{"compound": "Li2BeGeS4", "space_group": "Pc", "system": "Sb on Ge's site", "method": "ML-HSE06", "remark": "further charges may be stable", "(+/0) CTL below the CBM [eV]": 1.68}
{"compound": "BaYAgSe3", "space_group": "Cmcm", "system": "substitutional Sr on the Ag site", "method": "ML-HSE06", "remark": "further charges may be stable", "(+/0) CTL below the CBM [eV]": 0.01}
{"compound": "CdGeAs2 (cadmium germanium arsenide)", "space_group": "I-42d", "system": "Ge-on-As antisite defect", "method": "ML-DD-RSH-CAM", "remark": "further charges may be stable", "(+/0) CTL below the CBM [eV]": 0.63}
{"compound": "Zn3RaS4", "space_group": "P-43m", "system": "S interstitial", "method": "ML-HSE06", "remark": "further charges may be stable", "(+/0) CTL below the CBM [eV]": 2.48}
{"compound": "Na14Cd2O9", "space_group": "P-3", "system": "substitutional Co on the Cd site", "method": "ML-r²SCAN with HSE06 band edges", "remark": "further charges may be stable", "(+/0) CTL below the CBM [eV]": 1.06}
{"compound": "BeSiN2 (beryllium silicon nitride)", "space_group": "Pna2_1", "system": "substitutional Al on the Be site", "method": "ML-HSE06", "remark": "further charges may be stable", "(+/0) CTL below the CBM [eV]": 0.57}
{"compound": "Zn5SeTe4", "space_group": "R3m", "system": "interstitial Te", "method": "ML-r²SCAN+rVV10 with HSE06 band edges", "remark": "further charges may be stable", "(+/0) CTL below the CBM [eV]": 1.72}
{"compound": "Li5AlO4 (pentalithium aluminate)", "space_group": "Pbca", "system": "substitutional Ru on the Li site", "method": "ML-r²SCAN with HSE06 band edges", "remark": "further charges may be stable", "(+/0) CTL below the CBM [eV]": 2.54}
{"compound": "Ag2CdSiSe4", "space_group": "I-42m", "system": "substitutional Sb on the Si site", "method": "ML-r²SCAN+rVV10 with HSE06 band edges", "remark": "further charges may be stable", "(+/0) CTL below the CBM [eV]": 0.52}
{"compound": "CaInCrS4", "space_group": "Imma", "system": "Sc on Ca's site", "method": "ML-HSE06", "remark": "further charges may be stable", "(+/0) CTL below the CBM [eV]": 0.26}
{"compound": "CaAl2O4 (monocalcium aluminate)", "space_group": "P2_1/m", "system": "substitutional Br on the O site", "method": "ML-HSE06", "remark": "further charges may be stable", "(+/0) CTL below the CBM [eV]": 0.93}
{"compound": "In3BAs4", "space_group": "P-43m", "system": "As on In's site", "method": "ML-r²SCAN+rVV10 with HSE06 band edges", "remark": "further charges may be stable", "(+/0) CTL below the CBM [eV]": 0.21}
{"compound": "Na3Li3Te2Au2Se2", "space_group": "I4_132", "system": "Na interstitial", "method": "ML-r²SCAN with HSE06 band edges", "remark": "further charges may be stable", "(+/0) CTL below the CBM [eV]": 0.02}
{"compound": "YAsS4", "space_group": "I41/amd", "system": "interstitial As", "method": "ML-HSE06", "remark": "further charges may be stable", "(+/0) CTL below the CBM [eV]": 0.98}
{"compound": "Ca2Mg2GeSi", "space_group": "P4mm", "system": "Hf on Ca's site", "method": "ML-r²SCAN with HSE06 band edges", "remark": "further charges may be stable", "(+/0) CTL below the CBM [eV]": 0.03}
{"compound": "Tb(SO4)(OH)", "space_group": "P2_1/c", "system": "Tb-on-H antisite defect", "method": "ML-HSE06", "remark": "further charges may be stable; 4f levels left out", "(+/0) CTL below the CBM [eV]": 4.61}
{"compound": "ScGe3N5", "space_group": "P2_1/m", "system": "substitutional C on the N site", "method": "ML-HSE06", "remark": "further charges may be stable", "(+/0) CTL below the CBM [eV]": 2.90}
{"compound": "Ba2Si5N8", "space_group": "Pmn2_1", "system": "substitutional C on the N site", "method": "ML-HSE06", "remark": "further charges may be stable", "(+/0) CTL below the CBM [eV]": 3.81}
{"compound": "InP", "space_group": "P63mc", "system": "Sn on In's site", "method": "ML-r²SCAN+rVV10 with HSE06 band edges", "remark": "further charges may be stable", "(+/0) CTL below the CBM [eV]": 0.00}
{"compound": "Mg2ZnPdO5", "space_group": "Cmc21", "system": "Pd vacancy", "method": "ML-r²SCAN with HSE06 band edges", "remark": "further charges may be stable", "(+/0) CTL below the CBM [eV]": 1.55}
{"compound": "MgSiP2 (magnesium silicon phosphide)", "space_group": "I-42d", "system": "substitutional Sb on the Si site", "method": "ML-DD-RSH-CAM", "remark": "further charges may be stable", "(+/0) CTL below the CBM [eV]": 0.17}
{"compound": "epsilon-indium sulfide", "system": "S-on-In antisite defect", "method": "ML-DD-RSH-CAM", "remark": "further charges may be stable", "(+/0) CTL below the CBM [eV]": 0.30}
{"compound": "chalcopyrite magnesium germanium phosphide", "system": "substitutional S on the P site", "method": "ML-HSE06", "remark": "further charges may be stable", "(+/0) CTL below the CBM [eV]": 0.77}